Estimates, from a fitted model

# ML-estimated E_g [eV]; ML-estimated melting point [K]; ML-estimated volume per atom [Å³]; ML-estimated coefficient of thermal conductivity [W/(m K)]
Ag1.93Zn0.98Hf0.103Ti0.927Se4: 1.42 1086 24.2 0.50
ZnMn2Ge2S6O: 2.86 1222 21.3 1.59
YbAgP2S7: 2.00 1056 21.9 1.43
Cr1.8Sn0.2TeO6: 2.56 1756 10.53 12.8
orthorhombic H2Pb2N2O7 (Amm2): 3.69 630 13.19 0.91
Zn0.95Co0.05S: 3.42 1758 19.73 8.0
Cd0.05Eu0.95S: 1.77 2131 26.5 2.50
Na0.8Li0.2AgMoO4: 3.28 965 13.95 1.08
WTl2Cl6: 1.81 747 26.3 0.96
CsAgCl1.6Br0.4: 3.68 704 30.6 0.263
YCoTeO6 (P-31c): 2.45 1762 11.92 5.2
Sn0.98V0.02Se: 0.85 1034 26.7 1.45
Zn3V6C14Cl4O12: 2.49 1091 16.36 3.59
SnAg2SrSe4: 1.23 1111 26.5 0.494
FeSc2EuSe4S: 1.00 1519 22.8 1.38
Ca2SiTe2Se2: 1.81 1296 28.7 0.95
TaEuSiO6: 3.60 1975 12.43 3.87
KNb0.1Ta0.9O3: 3.44 2010 12.86 8.3
GeS1.22Se0.78: 2.78 916 26.2 3.41
In6ZrNa2P4S22: 2.72 1059 24.0 0.97
NaSm(MnO3)2 (P21/c): 1.34 1724 10.64 2.79
Al0.21B0.79N: 6.02 1790 7.64 38.0
KCu2Br: 2.62 842 25.2 6.0
Mo3YbNaO8: 0.86 1675 11.56 4.08